Compound, Space group, System, Method, Remark, Result
TiPtScZn, No. 99, -, ML-DFT (r2SCAN), -, lowest plasmon 13.4 eV
Y3ZrFe4Ni2As8Pt6, Amm2, -, ML-DFT (r2SCAN), -, reflectance (dip in reflectance) 44.8 %
Ag2CdSiS4, Pmn21, -, ML-DFT (r2SCAN), -, largest longitudinal d 8.8 pC/N
Pt2SnO6, C2/m, at 300 K, ML-r2SCAN+rVV10, -, tunnelling percent of conductivity 0.2
Y₂O₃, No. 164, "O-site F (F(O)), Δμ at the growth limit of lowest defect ΔHf", ML-r2SCAN with HSE06 band edges, further charges may be stable, formation energy with Fermi level at valence band top (charge +1) -4.23 eV
cubic HfV₂O₇, No. 205, -, ML-DFT (r2SCAN), -, electron polaron mass 1.93 m_e
Ti₂MoPtC, No. 123, -, ML-DFT (r2SCAN), -, interband ε2 (2 eV) 24.8
Al₂TeO₆, No. 150, -, ML-DFT (r2SCAN), -, largest shear thickness coupling k2 0.1 %
SrFeSbO, No. 186, -, ML-DFT (r2SCAN), -, highest phonon frequency 600 cm-1
La3MoO6, R-3, -, ML-DFT (r2SCAN), -, lead of parallel spins over the best other order -4 meV per magnetic atom
IrFe₄Cu₃, No. 139, -, ML-DFT (r2SCAN), -, rms Fermi velocity 4.49 ×10⁵ m/s
SmP₃O₉, No. 9, -, ML-DFT (r2SCAN), -, elastic constant (C13) 28 GPa
K₂Ca₂RuNb₃O₁₂, No. 11, -, ML-r2SCAN+U, -, largest atomic moment 0.62 μB
CaSO₃, No. 4, -, ML-DFT (r2SCAN), -, hole Frohlich coupling 9.1
Lu(OH)₂Br, No. 62, -, ML-r2SCAN+rVV10, -, highest longitudinal phonon frequency at gamma 3778 cm-1
Mg₂HfS₄, No. 62, -, ML-DFT (r2SCAN), -, electron density of states mass 1.17 m_e
AuSe₂, No. 58, -, ML-DFT (r2SCAN), -, bulk over shear modulus 3.67
C12H10Zn2, Pc, -, ML-r2SCAN+rVV10, -, volume 9.73 Å³ per atom
Sr₂SiPo₄, No. 40, 300 K, ML-r2SCAN+rVV10, -, lattice thermal diffusivity 0.44 mm²/s
Mg3RhSn3, P63/mmc, -, ML-DFT (r2SCAN), -, highest plasma frequency 4.70 eV
LiBi₂RhCO₈, No. 129, -, ML-r2SCAN shifted to the HSE06 gap, -, direct absorption at 589 nm 0.2 per μm
SbC₅OAlH₄ReCl, No. 2, -, ML-r2SCAN+rVV10, -, distance to the next conduction band 0.09 eV
Cu2AuAlSe4, I-42m, -, ML-DFT (r2SCAN), -, states at Fermi level 0.78 per eV per atom
SbAsO₄, No. 5, -, ML-r2SCAN+U shifted to the HSE06 gap, -, refractive index at 589 nm (along c) 1.98